formula	space group	case	theory	remark	result
a-Te72Ga18Sb10	-	-	ML-r2SCAN	a learned potential made the glass	static dielectric constant 29.5
Li3GaS3	C2221	(110) surface	ML-r2SCAN	-	ionization potential 5.91 eV
Bi5SnS4	I4/m	(130) surface	ML-PBEsol	-	work function 4.04 eV
Im-3m Nb(100) on Cmc21 Y3GaO6(110)	-	-	ML-r2SCAN+rVV10 with HSE06 band edges	this method failed a lab check	electron barrier 1.27 eV
BiAsTeSe2	R3m	-	ML-r2SCAN+rVV10	without LO-TO splitting	highest zone-center phonon 208 cm-1
Cu2Mn4LiGe2	Fm-3m	-	ML-r2SCAN, quasi-harmonic to first order	-	mean linear thermal expansion at 300 K by r2SCAN 19.9 10⁻⁶/K
amorphous Ge74Na26 oxynitride with 48% N	-	-	ML-r2SCAN with HSE06's shift	a learned potential made the glass; this method failed a lab check	predicted Tauc gap 3.33 eV
Cu8Cr2Y2Ba4O17	I222	-	ML-r2SCAN	-	electron effective mass 3.7 m_e
silver(111)/La-ended X1 oxyorthosilicate-type lanthanum oxyorthosilicate (010)	-	-	ML-r2SCAN+rVV10 with HSE06 band edges	-	electron barrier 2.65 eV
amorphous Al2O3/Nb2O5-doped TiO2 (9.8 mol% Al2O3 and 5.2 mol% Nb2O5)	-	-	ML-r2SCAN+rVV10	a learned potential made the glass	density 3.92 g/cm³
BeMgSi2P4	I-4	-	ML-HSE06	-	electronic permittivity 8.1
GaNi6Zr	P4/mmm	-	ML-r2SCAN	-	predicted band gap 0.00 eV